Estimated by a model fitted to DFT

surrogate r2SCAN+rVV10 run on Pt2Si (112) on XeF4 (10-2) (remark: this method failed a lab check: work of separation) finished: work of interfacial separation = 2.34 J m-2
surrogate r2SCAN+rVV10 run on YPd3 (111) on BaZrN2 (001) (remark: this method failed a lab check: work of separation) finished: work of interfacial separation = 1.15 J m-2
surrogate r2SCAN+rVV10 run on tetragonal YSi2 (101) on TaRu (111) finished: work of interfacial separation = 4.12 J m-2
surrogate r2SCAN+rVV10 run on YB6 (111) on ThP (100) finished: work of interfacial separation = 1.46 J m-2
surrogate r2SCAN+rVV10 run on Ge2As2Te5 (0001) on hexagonal CdS (10-10) finished: work of interfacial separation = 0.29 J m-2
surrogate r2SCAN+rVV10 run on Ir (110) on NiAl (110) finished: work of interfacial separation = 4.53 J m-2
surrogate r2SCAN+rVV10 run on SiC (100) [F-43m] on CdSnAs2 (100) finished: work of interfacial separation = 3.33 J m-2
surrogate r2SCAN+rVV10 run on CuBr (110) on Cu2GeSe3 (010) finished: work of interfacial separation = 0.65 J m-2
surrogate r2SCAN+rVV10 run on TaB (010) on Pd2Si (0001) finished: work of interfacial separation = 4.68 J m-2
surrogate r2SCAN+rVV10 run on Na (110) on HfB2 (11-20) finished: work of interfacial separation = 1.64 J m-2
surrogate r2SCAN+rVV10 run on Cmcm ZrGe2(021) on Pnnm NiSb2(110) finished: work of interfacial separation = 2.04 J m-2
surrogate r2SCAN+rVV10 run on NiMnSb (100) on Sm (0001) finished: work of interfacial separation = 2.83 J m-2
surrogate r2SCAN+rVV10 run on V(110) on ZrSiO4(101) (zircon structure) (remark: this method failed a lab check: a work of adhesion's change between two substrates) finished: work of separation (WoS) = 1.97 J m-2
surrogate r2SCAN+rVV10 run on TmTl (110) on TbNiSb (100) (remark: this method failed a lab check: work of separation) finished: work of interfacial separation = 1.97 J m-2
surrogate r2SCAN+rVV10 run on Nb5Ge3 (110) on Ti2GaN (0001) finished: work of interfacial separation = 4.62 J m-2
surrogate r2SCAN+rVV10 run on R-3 ScCl3(0001) on P42/nmc ZrO2(101) finished: work of interfacial separation = 0.32 J m-2
surrogate r2SCAN+rVV10 run on Y2BiO2 (103) on TbHg (110) finished: work of interfacial separation = 1.47 J m-2
surrogate r2SCAN+rVV10 run on CuBS2 (110) on ZnCO3 (10-14) finished: work of interfacial separation = 0.64 J m-2
surrogate r2SCAN+rVV10 run on Ta3N5 (001) on OsP2 (010) finished: work of interfacial separation = 1.87 J m-2
surrogate r2SCAN+rVV10 run on I4/mmm NbGa3(001) on Pm-3m Cu3Au(100) finished: work of interfacial separation = 4.05 J m-2
surrogate r2SCAN+rVV10 run on ferroelectric orthorhombic HfO2 (110) on hexagonal MoS2 (0001) finished: work of interfacial separation = 0.54 J m-2
surrogate r2SCAN+rVV10 run on TiSi (110) on MgTiO3 (10-14) (remark: this method failed a lab check: work of separation) finished: work of interfacial separation = 1.65 J m-2
surrogate r2SCAN+rVV10 run on I41md NbP(101) on Fm-3m KCl(110) (remark: this method failed a lab check: work of separation) finished: work of interfacial separation = 0.53 J m-2
surrogate r2SCAN+rVV10 run on cubic C (100) on PbF2 (111) finished: work of interfacial separation = 0.88 J m-2